Values estimated by a neural network for known or invented materials (not simulated directly)

In₀.₅Ga₀.₅As₀.₅₆₂₅P₀.₄₃₇₅–In₀.₁₈₇₅Al₀.₃₇₅Ga₀.₄₃₇₅As heterointerface grown on GaAs(110) by ML-HSE06+SOC (remark: this method failed a lab check) => conduction band offset Ec(In₀.₁₈₇₅Al₀.₃₇₅Ga₀.₄₃₇₅As) − Ec(In₀.₅Ga₀.₅As₀.₅₆₂₅P₀.₄₃₇₅) 0.29 eV
In₀.₆₈₇₅Ga₀.₃₁₂₅As₀.₁₈₇₅P₀.₈₁₂₅–In₀.₅Al₀.₄₃₇₅Ga₀.₀₆₂₅As heterointerface grown on Ge(001) by ML-HSE06+SOC (remark: this method failed a lab check) => conduction band offset Ec(In₀.₅Al₀.₄₃₇₅Ga₀.₀₆₂₅As) − Ec(In₀.₆₈₇₅Ga₀.₃₁₂₅As₀.₁₈₇₅P₀.₈₁₂₅) 0.16 eV
Al₀.₀₆₂₅Ga₀.₉₃₇₅As₀.₅Sb₀.₅–InAlP (87.5% In) heterointerface grown on Ge(001) by ML-HSE06+SOC (remark: this method failed a lab check) => conduction band offset Ec(In₀.₈₇₅Al₀.₁₂₅P) − Ec(Al₀.₀₆₂₅Ga₀.₉₃₇₅As₀.₅Sb₀.₅) -0.19 eV
In₀.₂₅Ga₀.₇₅As₀.₅₆₂₅Sb₀.₄₃₇₅–AlAsSb (81.25% Sb) heterointerface grown on InP(001) by ML-HSE06+SOC (remark: this method failed a lab check) => conduction band offset Ec(AlAs₀.₁₈₇₅Sb₀.₈₁₂₅) − Ec(In₀.₂₅Ga₀.₇₅As₀.₅₆₂₅Sb₀.₄₃₇₅) 0.54 eV
GaAsSb (50% Sb)–AlAsSb (68.75% Sb) heterointerface grown on AlSb(001) by ML-HSE06+SOC (remark: this method failed a lab check) => conduction band offset Ec(AlAs₀.₃₁₂₅Sb₀.₆₈₇₅) − Ec(GaAs₀.₅Sb₀.₅) 0.73 eV
In₀.₁₈₇₅Ga₀.₈₁₂₅As₀.₃₇₅P₀.₆₂₅–HgMgS (12.5% Hg) heterointerface grown on Ge(110) by ML-HSE06+SOC (remark: this method failed a lab check) => conduction band offset Ec(Hg₀.₁₂₅Mg₀.₈₇₅S) − Ec(In₀.₁₈₇₅Ga₀.₈₁₂₅As₀.₃₇₅P₀.₆₂₅) -0.07 eV
AlP0.625Sb0.375/In0.375Al0.3125Ga0.3125As0.875Sb0.125 on InAs(001) by ML-HSE06+SOC (remark: this method failed a lab check) => conduction band offset Ec(In₀.₃₇₅Al₀.₃₁₂₅Ga₀.₃₁₂₅As₀.₈₇₅Sb₀.₁₂₅) − Ec(AlP₀.₆₂₅Sb₀.₃₇₅) -0.24 eV
MgZnO (31.25% Mg)–Mg₀.₁₂₅Cd₀.₀₆₂₅Zn₀.₈₁₂₅O heterointerface grown on In₀.₃₁₂₅Ga₀.₆₈₇₅N(0001) by ML-HSE06+SOC (remark: this method failed a lab check) => conduction band offset Ec(Mg₀.₁₂₅Cd₀.₀₆₂₅Zn₀.₈₁₂₅O) − Ec(Mg₀.₃₁₂₅Zn₀.₆₈₇₅O) -0.42 eV
AlGaAs (18.75% Al)–SiGe (62.5% Ge) heterointerface grown on AlAs(110) by ML-HSE06+SOC (remark: this method failed a lab check) => conduction band offset Ec(Si₀.₃₇₅Ge₀.₆₂₅) − Ec(Al₀.₁₈₇₅Ga₀.₈₁₂₅As) -0.18 eV
GaAsSb (62.5% Sb)–GaAs heterointerface grown on InP(001) by ML-HSE06+SOC (remark: this method failed a lab check) => conduction band offset Ec(GaAs) − Ec(GaAs₀.₃₇₅Sb₀.₆₂₅) -0.30 eV
AlGaAs (75% Al)–GaAs heterointerface grown on GaAs(110) by ML-HSE06+SOC (remark: this method failed a lab check) => conduction band offset Ec(GaAs) − Ec(Al₀.₇₅Ga₀.₂₅As) -0.22 eV
InGaP (75% In)–In₀.₀₆₂₅Al₀.₇₅Ga₀.₁₈₇₅As heterointerface grown on GaAs(001) by ML-HSE06+SOC (remark: this method failed a lab check) => conduction band offset Ec(In₀.₀₆₂₅Al₀.₇₅Ga₀.₁₈₇₅As) − Ec(In₀.₇₅Ga₀.₂₅P) 0.31 eV
InAs0.375P0.625/In0.3125Ga0.6875As on InP(001) by ML-HSE06+SOC (remark: this method failed a lab check) => conduction band offset Ec(In₀.₃₁₂₅Ga₀.₆₈₇₅As) − Ec(InAs₀.₃₇₅P₀.₆₂₅) -0.10 eV
Al0.125Ga0.875As0.625P0.375/Hg0.5625Zn0.4375S0.9375Te0.0625 on GaAs(001) by ML-HSE06+SOC (remark: this method failed a lab check) => conduction band offset Ec(Hg₀.₅₆₂₅Zn₀.₄₃₇₅S₀.₉₃₇₅Te₀.₀₆₂₅) − Ec(Al₀.₁₂₅Ga₀.₈₇₅As₀.₆₂₅P₀.₃₇₅) -1.12 eV
InP–InGaP (62.5% In) heterointerface grown on Zn₀.₇₅Cd₀.₂₅Se(110) by ML-HSE06+SOC (remark: this method failed a lab check) => conduction band offset Ec(In₀.₆₂₅Ga₀.₃₇₅P) − Ec(InP) 0.06 eV
Al0.125Ga0.875As0.8125Sb0.1875/Cd0.3125Mg0.6875S0.625Se0.375 on GaAs(110) by ML-HSE06+SOC (remark: this method failed a lab check) => conduction band offset Ec(Cd₀.₃₁₂₅Mg₀.₆₈₇₅S₀.₆₂₅Se₀.₃₇₅) − Ec(Al₀.₁₂₅Ga₀.₈₇₅As₀.₈₁₂₅Sb₀.₁₈₇₅) -0.12 eV
InGaAs (50% In)–Hg₀.₃₇₅Mg₀.₆₂₅S₀.₉₃₇₅Se₀.₀₆₂₅ heterointerface grown on In₀.₇₅Al₀.₂₅As(001) by ML-HSE06+SOC (remark: this method failed a lab check) => conduction band offset Ec(Hg₀.₃₇₅Mg₀.₆₂₅S₀.₉₃₇₅Se₀.₀₆₂₅) − Ec(In₀.₅Ga₀.₅As) 0.30 eV
In₀.₁₂₅Al₀.₀₆₂₅Ga₀.₈₁₂₅Sb–AlGaSb (87.5% Al) heterointerface grown on GaSb(001) by ML-HSE06+SOC (remark: this method failed a lab check) => conduction band offset Ec(Al₀.₈₇₅Ga₀.₁₂₅Sb) − Ec(In₀.₁₂₅Al₀.₀₆₂₅Ga₀.₈₁₂₅Sb) 0.46 eV
In0.5Al0.375Ga0.125P/In0.5625Al0.4375P on In0.5Al0.5P(001) by ML-HSE06+SOC (remark: this method failed a lab check) => conduction band offset Ec(In₀.₅₆₂₅Al₀.₄₃₇₅P) − Ec(In₀.₅Al₀.₃₇₅Ga₀.₁₂₅P) 0.01 eV
Hg₀.₂₅Cd₀.₇₅Se₀.₃₇₅Te₀.₆₂₅–Hg₀.₃₇₅Cd₀.₆₂₅S₀.₂₅Te₀.₇₅ heterointerface grown on CdTe(001) by ML-HSE06+SOC (remark: this method failed a lab check) => conduction band offset Ec(Hg₀.₃₇₅Cd₀.₆₂₅S₀.₂₅Te₀.₇₅) − Ec(Hg₀.₂₅Cd₀.₇₅Se₀.₃₇₅Te₀.₆₂₅) -0.07 eV
GaSb–In₀.₂₅Al₀.₄₃₇₅Ga₀.₃₁₂₅Sb heterointerface grown on GaSb(001) by ML-HSE06+SOC (remark: this method failed a lab check) => conduction band offset Ec(In₀.₂₅Al₀.₄₃₇₅Ga₀.₃₁₂₅Sb) − Ec(GaSb) 0.34 eV
GaAsP (50% P)–GaAsP (93.75% P) heterointerface grown on GaAs₀.₅Sb₀.₅(001) by ML-HSE06+SOC (remark: this method failed a lab check) => conduction band offset Ec(GaAs₀.₀₆₂₅P₀.₉₃₇₅) − Ec(GaAs₀.₅P₀.₅) -0.13 eV
InP–ZnMgSe (93.75% Zn) heterointerface grown on In₀.₄₃₇₅Ga₀.₅₆₂₅As(001) by ML-HSE06+SOC (remark: this method failed a lab check) => conduction band offset Ec(Zn₀.₉₃₇₅Mg₀.₀₆₂₅Se) − Ec(InP) 0.31 eV
InP–In₀.₅Al₀.₁₈₇₅Ga₀.₃₁₂₅As heterointerface grown on In₀.₉₆₂₅Ga₀.₀₃₇₅P(001) by ML-HSE06+SOC (remark: this method failed a lab check) => conduction band offset Ec(In₀.₅Al₀.₁₈₇₅Ga₀.₃₁₂₅As) − Ec(InP) -0.11 eV
In₀.₆₂₅Al₀.₀₆₂₅Ga₀.₃₁₂₅As–Al₀.₃₇₅Ga₀.₆₂₅As₀.₁₈₇₅Sb₀.₈₁₂₅ heterointerface grown on In₀.₈₇₅Ga₀.₁₂₅As(001) by ML-HSE06+SOC (remark: this method failed a lab check) => conduction band offset Ec(Al₀.₃₇₅Ga₀.₆₂₅As₀.₁₈₇₅Sb₀.₈₁₂₅) − Ec(In₀.₆₂₅Al₀.₀₆₂₅Ga₀.₃₁₂₅As) 1.00 eV
Al₀.₆₈₇₅Ga₀.₃₁₂₅P₀.₆₂₅Sb₀.₃₇₅–AlGaAs (75% Al) heterointerface grown on AlP₀.₆₂₅Sb₀.₃₇₅(001) by ML-HSE06+SOC (remark: this method failed a lab check) => conduction band offset Ec(Al₀.₇₅Ga₀.₂₅As) − Ec(Al₀.₆₈₇₅Ga₀.₃₁₂₅P₀.₆₂₅Sb₀.₃₇₅) 0.07 eV
SiGe (93.75% Ge)–SiGe (25% Ge) heterointerface grown on Ge(001) by ML-HSE06+SOC (remark: this method failed a lab check) => conduction band offset Ec(Si₀.₇₅Ge₀.₂₅) − Ec(Si₀.₀₆₂₅Ge₀.₉₃₇₅) -0.59 eV
Al₀.₁₂₅Ga₀.₈₇₅As₀.₈₇₅Sb₀.₁₂₅–InGaP (18.75% In) heterointerface grown on GaAs(001) by ML-HSE06+SOC (remark: this method failed a lab check) => conduction band offset Ec(In₀.₁₈₇₅Ga₀.₈₁₂₅P) − Ec(Al₀.₁₂₅Ga₀.₈₇₅As₀.₈₇₅Sb₀.₁₂₅) 0.13 eV
Al0.125Ga0.875As0.6875P0.3125/In0.375Al0.1875Ga0.4375As0.5P0.5 on InP(001) by ML-HSE06+SOC (remark: this method failed a lab check) => conduction band offset Ec(In₀.₃₇₅Al₀.₁₈₇₅Ga₀.₄₃₇₅As₀.₅P₀.₅) − Ec(Al₀.₁₂₅Ga₀.₈₇₅As₀.₆₈₇₅P₀.₃₁₂₅) 0.03 eV
In0.1875Ga0.8125As/AlAs0.6875P0.3125 on GaAs(001) by ML-HSE06+SOC (remark: this method failed a lab check) => conduction band offset Ec(AlAs₀.₆₈₇₅P₀.₃₁₂₅) − Ec(In₀.₁₈₇₅Ga₀.₈₁₂₅As) 0.15 eV
CdS₀.₄₃₇₅Se₀.₃₁₂₅Te₀.₂₅–InP heterointerface grown on InP(001) by ML-HSE06+SOC (remark: this method failed a lab check) => conduction band offset Ec(InP) − Ec(CdS₀.₄₃₇₅Se₀.₃₁₂₅Te₀.₂₅) 0.20 eV
InGaAs (25% In)–GeSn (6.25% Sn) heterointerface grown on GaAs(001) by ML-HSE06+SOC (remark: this method failed a lab check) => conduction band offset Ec(Ge₀.₉₃₇₅Sn₀.₀₆₂₅) − Ec(In₀.₂₅Ga₀.₇₅As) 0.16 eV